Machine-learning estimates, not calculations

Formula  Case  Method  Result
α-Al2O3  Zr on Al's site next to interstitial C  estimated HSE06  binding energy with the Fermi level at the conduction band's bottom 1.39 eV
c-BN  Y occupying one B site in the first coordination shell of the Na_i defect  ML-HSE06  binding energy of the complex formed via Y_B(0) + Na_i(0) + e⁻ → Y_B–Na_i(-1) 1.15 eV
rhombohedral LaAlO3  Fe on the La sublattice paired with substitutional Cu on the La site at nearest-neighbour distance  ML-estimated HSE06  complex binding energy, Cu_La(-1) + Fe_La(0) → Cu_La–Fe_La(-1) 0.44 eV
alpha-GaN  complex of Ca at a Ga site and Hf in place of one Ga atom  surrogate HSE06  binding energy (positive if they attract) (between neutral defects) 3.28 eV